Ti4FeC2 (Cmcm) by ML-r2SCAN => bare plasma frequency ωpl 2.57 eV
NbNiSi2 (P4/nmm) by ML-r2SCAN => bare plasma frequency ωpl 2.91 eV